Estimates, from a fitted model

Columns: ML-estimated optical refractive index; ML-estimated formation enthalpy [eV/atom]; ML-estimated static dielectric constant; ML-estimated highest zone-centre phonon frequency [cm⁻¹]; ML-estimated mean atomic volume [Å³]
Hg₃SrBrF₇: 1.71, -2.15, 11.4, 440, 16.4
aluminum oxyfluoride: 1.56, -3.73, 7.0, 790, 9.6
Li₂H₄MoO₆: 1.62, -1.65, 5.5, 2400, 10.9
Li₉SbH₃Br₃O₇: 1.64, -1.83, 6.8, 2000, 13.0
Lu₂CuOs₂O₈: 3.08, -2.14, 21.0, 740, 11.8
Gd₂Fe₀.₂₅Cu₀.₇₅O₄: 2.25, -3.01, 16.7, 620, 12.9
CuBaHCl₃: 1.79, -1.68, 7.5, 1200, 23
Mo₃Cs₂Sr₂O₁₂: 1.73, -2.47, 7.7, 940, 18.9
Ca₂H₂SO₅: 1.62, -2.25, 8.3, 2500, 11.7
BaEu3S4: 2.35, -2.45, 12.5, 210, 28
RbKSe: 1.85, -1.32, 6.4, 130, 38
BiLaO₃: 2.34, -2.50, 36.0, 590, 16.5
PdLiRb₂F₆: 1.57, -2.53, 6.5, 540, 14.7
GaZnRbF₆: 1.44, -2.93, 6.6, 610, 14.1
KClO₇H₆: 1.43, -0.85, 5.3, 2900, 10.8
Tm₂S₅O₁₃: 1.68, -2.03, 8.1, 1200, 15.0
cesium hexafluorostannate: 1.44, -2.98, 6.1, 560, 19.8
monoclinic CsP₃WO₁₁ (space group P2₁/c): 1.73, -2.40, 8.9, 1300, 15.0
YSmO₃: 2.02, -3.87, 20.9, 620, 14.5
H₈TeBr₆O₂: 1.87, -0.64, 6.4, 2400, 18.3
K2Mn2Se3O12: 1.68, -1.44, 8.4, 910, 14.8
Si₀.₉₇Ge₀.₀₃Te₂: 3.06, -0.17, 10.6, 410, 32
Be₂HfF₈: 1.36, -3.77, 4.82, 890, 13.6
ZnV2O3(PO4)2: 1.93, -2.36, 9.7, 1200, 11.8